Surrogate-model predictions

Crystal	Space group	System	Method	Remark	Result
wurtzite AlN	P63mc	P substituting for Al next to a Zn atom occupying an Al site	ML-estimated HSE06	shallow levels aren't counted	transition level above valence band (-1/-3) 5.41 eV
diamond cubic Si	Fd-3m	nearest-neighbour configuration of a single La atom replacing Si and the Cu interstitial	surrogate HSE06	shallow levels aren't counted	transition level for +1/0 relative to the VBM 0.48 eV